Approximate values from a learned model for known or invented materials (not simulated directly)

When amorphous Te53La47 oxide is calculated with ML-r2SCAN+rVV10 (remark: a learned potential made the glass), the energy of formation ΔEf is -2.31 eV/atom.

We ran ML-DFT (r2SCAN) on the Sr-Pd-Sn compound Sr2PdSn3 in Cm and found that its shear modulus G is 23.3 GPa.

When YBiO3 (yttrium bismuth oxide) in R3c is calculated with ML-DD-RSH-CAM with spin-orbit coupling, the predicted bandgap energy is 4.92 eV.

When Sr2Lu2O5 in P21/m is calculated with ML-DFT (r2SCAN), the shear modulus G is 49 GPa.

When V5Co5S12O8 in C2/m is calculated with ML-r2SCAN+U, the hole effective mass is 1.94 m₀.

When cubic InP(110) on a 4H SiC(10-10) substrate is calculated with ML-r2SCAN+rVV10 with HSE06 band edges, the Ev(InP) - Ev(SiC) is 0.57 eV.

When AlGaN2(000-1) contacted by Be5Au is calculated with ML-r2SCAN with HSE06 band edges (remark: this method failed a lab check), the electron injection barrier is 1.77 eV.

When the junction between Ga0.125In0.875As and In0.3125Al0.1875Ga0.5As on InP(110) is calculated with ML-HSE06 + spin-orbit coupling (remark: this method failed a lab check), the Ec(In0.3125Al0.1875Ga0.5As) - Ec(In0.875Ga0.125As) is 0.27 eV.